Estimates for ideal, clean interfaces

Compound  Method  Remark  Ideal work of separation [J/m2]
rhodium (100) on a Na3AgO2 (001) substrate  ML-estimated r²SCAN+rVV10  this method failed a lab check: work of separation  1.13
Pt2Ge3 (100) on a TmIn3 (100) substrate  ML-estimated r²SCAN+rVV10  -  2.51